Machine-learning estimates, not calculations

Q: What does ML-r2SCAN+rVV10 give for a film of CsICl2(01-12) [R-3m] on NiF2(101) [P4_2/mnm]?
A: The work of separation is 0.31 J m-2.

Task: estimate the ML-r2SCAN+rVV10 result for a film of AgGaSe2(101) [I-42d] on CuCrO2(1-102) [R-3m].
Answer: work of separation 1.05 J m-2

Q: What does ML-r2SCAN+rVV10 give for a film of Ru5Si3(100) [Pbam] on Gd2BiO2(001) [I4/mmm]?
A: The work of separation is 3.24 J m-2.

Task: estimate the ML-r2SCAN+rVV10 result for a Rh(111) coating on Mo-terminated MoB2(0001) (remark: this method has passed no lab check, and failed one on pairs that react).
Answer: work of separation 5.48 J m-2

Task: estimate the ML-r2SCAN+rVV10 result for a film of CoGa(110) [Pm-3m] on Ti3Se4(10-10) [P6_3/m].
Answer: work of separation 1.57 J m-2

Task: estimate the ML-r2SCAN+rVV10 result for a film of ScRh3(110) [Pm-3m] on ZnF2(100) [P4_2/mnm] (remark: this method failed a lab check: work of separation).
Answer: work of separation 1.73 J m-2

Q: What does ML-r2SCAN+rVV10 give for a film of MgAu(111) [Pm-3m] on SnO2(110) [P4_2/mnm] (remark: this method failed a lab check: work of separation)?
A: The work of separation is 1.83 J m-2.

Task: estimate the ML-r2SCAN+rVV10 result for a film of Ta(110) [Im-3m] on SrMg2N2(10-11) [P-3m1] (remark: this method failed a lab check: work of separation).
Answer: work of separation 1.4 J m-2